According to ML-r²SCAN, Mo3Co deposited on a-ZrO2 (remark: a learned potential made the glass; this method failed a lab check) has an effective workfunction Φ_eff of 4.07 eV.

According to ML-r²SCAN, crystalline TiN deposited on a-HfO2 (remark: a learned potential made the glass; this method failed a lab check) has an effective workfunction Φ_eff of 3.67 eV.

According to ML-r²SCAN, Ta3Mg deposited on a-SiO2 (remark: a learned potential made the glass; this method failed a lab check) has an effective workfunction Φ_eff of 3.40 eV.

At the ML-r²SCAN level, Ga3Co on amorphous ZrO2 (remark: a learned potential made the glass; this method failed a lab check) shows an effective workfunction Φ_eff of 3.91 eV.

According to ML-r²SCAN, crystalline WN deposited on a-ZrO2 (remark: a learned potential made the glass; this method failed a lab check) has an effective workfunction Φ_eff of 3.96 eV.

According to ML-r²SCAN, largely disordered Zr3Ti deposited on a-ZrO2, with 7 O/nm² at the interface (remark: a learned potential made the glass; this method failed a lab check) has an effective workfunction Φ_eff of 3.53 eV.

According to ML-r²SCAN, Ca3Hf deposited on a-Al2O3 (remark: a learned potential made the glass; this method failed a lab check) has an effective workfunction Φ_eff of 3.28 eV.

According to ML-r²SCAN, crystalline Ti3Cd deposited on a-ZrO2, with 7 O/nm² at the interface (remark: a learned potential made the glass; this method failed a lab check) has an effective workfunction Φ_eff of 3.61 eV.